Estimates for ideal, clean interfaces

crystal & theory & remark & ideal work of separation (W_sep) [J m-2] \\
\hline
fcc Cu(100) on an orthorhombic InS(010) substrate & ML-r2SCAN+rVV10 & this method failed a lab check: work of separation & 1.75 \\
cubic TbHg(110) on an orthorhombic Sr2Sn(100) substrate & ML-r2SCAN+rVV10 & this method failed a lab check: work of separation & 1.25 \\
hexagonal CuScO2(11-20) on a perovskite CaSnO3(010) substrate & ML-r2SCAN+rVV10 & - & 1.8 \\
tetragonal Zr2Ni(110) on a trigonal Ti6O(10-10) substrate & ML-r2SCAN+rVV10 & - & 4.16 \\